* glassy Ge0.62Nb0.38O2.19: ML-r²SCAN (remark: a learned potential made the glass) static relative permittivity εr 9.6
* glassy Ga0.37La0.35Si0.15W0.13O1.77: ML-r²SCAN (remark: a learned potential made the glass) static relative permittivity εr 14.6
* glassy Ga0.74La0.26O1.5: ML-r²SCAN (remark: a learned potential made the glass) static relative permittivity εr 14.8
* amorphous Sb73Si27 oxide: ML-r²SCAN (remark: a learned potential made the glass) static relative permittivity εr 11.5
* glassy silicon calcium magnesium oxynitride (Ca/(Si+Ca+Mg) = 0.18, Mg/(Si+Ca+Mg) = 0.12, N/(N+O) = 0.36): ML-r²SCAN (remark: a learned potential made the glass) static relative permittivity εr 8.3
* glassy boron aluminum oxynitride (Al/(B+Al) = 0.39, N/(N+O) = 0.25): ML-r²SCAN (remark: a learned potential made the glass) static relative permittivity εr 6.04
* glassy Ta0.16Si0.24Se0.25S0.35: ML-r²SCAN (remark: a learned potential made the glass) static relative permittivity εr 8.3
* glassy Ge0.31Si0.4Se0.29: ML-r²SCAN (remark: a learned potential made the glass) static relative permittivity εr 14.4
* amorphous Y57Ta43 oxide: ML-r²SCAN (remark: a learned potential made the glass) static relative permittivity εr 19.5
* glassy Ge0.2Si0.15As0.11S0.54: ML-r²SCAN (remark: a learned potential made the glass) static relative permittivity εr 8.8
* glassy Ti0.62Si0.31Hf0.07O2: ML-r²SCAN (remark: a learned potential made the glass) static relative permittivity εr 14.9
* glassy Si0.6O0.07H0.33 (density 2.170 g/cm³): ML-r²SCAN (remark: a learned potential made the glass) static relative permittivity εr 11.2
* glassy As0.19Sb0.18Se0.63: ML-r²SCAN (remark: a learned potential made the glass) static relative permittivity εr 17.4
* glassy zirconium hafnium aluminum silicon oxynitride (Hf/(Zr+Hf+Al+Si) = 0.34, Al/(Zr+Hf+Al+Si) = 0.05, Si/(Zr+Hf+Al+Si) = 0.04, N/(N+O) = 0.34): ML-r²SCAN (remark: a learned potential made the glass) static relative permittivity εr 24.7
* amorphous Ba33As21Se46: ML-r²SCAN (remark: a learned potential made the glass) static relative permittivity εr 15.8
* amorphous Sn0.78Zn0.11Si0.11Ox: ML-r²SCAN (remark: a learned potential made the glass) static relative permittivity εr 13.6
* glassy Ti0.66Hf0.16Y0.12In0.06O1.91: ML-r²SCAN (remark: a learned potential made the glass) static relative permittivity εr 26.0
* amorphous W32Ta31Ge28Pd9 oxide: ML-r²SCAN (remark: a learned potential made the glass) static relative permittivity εr 11.2
* amorphous Mg49Y37Si14 oxide: ML-r²SCAN (remark: a learned potential made the glass) static relative permittivity εr 13.0
* glassy aluminum silicon strontium hafnium oxynitride (Si/(Al+Si+Sr+Hf) = 0.31, Sr/(Al+Si+Sr+Hf) = 0.2, Hf/(Al+Si+Sr+Hf) = 0.07, N/(N+O) = 0.44): ML-r²SCAN (remark: a learned potential made the glass) static relative permittivity εr 10.4
* amorphous Mo74Nb26 oxide: ML-r²SCAN (remark: a learned potential made the glass) static relative permittivity εr 15.7
* glassy Si0.24Te0.62S0.14: ML-r²SCAN (remark: a learned potential made the glass) static relative permittivity εr 12.9
* amorphous Al41La32Ta22Nb5 oxide: ML-r²SCAN (remark: a learned potential made the glass) static relative permittivity εr 16.9
* glassy lithium hafnium oxynitride (Hf/(Li+Hf) = 0.46, N/(N+O) = 0.41): ML-r²SCAN (remark: a learned potential made the glass) static relative permittivity εr 17.0
* amorphous Hf70Mg19Zr11 oxynitride with 36% N: ML-r²SCAN (remark: a learned potential made the glass) static relative permittivity εr 22.3
* glassy Nb0.81Si0.19O2.41: ML-r²SCAN (remark: a learned potential made the glass) static relative permittivity εr 17.5
* amorphous Al61Hf22Si17 oxynitride with 50% N: ML-r²SCAN (remark: a learned potential made the glass) static relative permittivity εr 12.1
* glassy Si0.74Sr0.13Al0.13O1.8: ML-r²SCAN (remark: a learned potential made the glass) static relative permittivity εr 5.50
* glassy Zr0.54Si0.24P0.22O2.11: ML-r²SCAN (remark: a learned potential made the glass) static relative permittivity εr 11.4
* amorphous Zn59Ga21As13W7 oxide: ML-r²SCAN (remark: a learned potential made the glass) static relative permittivity εr 12.4
* glassy hafnium strontium oxynitride (Sr/(Hf+Sr) = 0.21, N/(N+O) = 0.33): ML-r²SCAN (remark: a learned potential made the glass) static relative permittivity εr 19.6
* amorphous Si42As35Zr23 oxide: ML-r²SCAN (remark: a learned potential made the glass) static relative permittivity εr 7.23